Estimates, from a fitted model

compound | ML-estimated Debye temperature [K]
Li<sub>2</sub>Sb<sub>5</sub> is 208
AsCaNa (space group P-62m) is 332
BrOTb is 239
CdGe is 204
SmGaGe is 339
BPdTe5 (space group Cmcm) is 157
Hf<sub>4</sub>Fe<sub>2</sub>H<sub>3</sub>C<sub>2</sub>O<sub>3</sub> is 390
HfLaTa is 168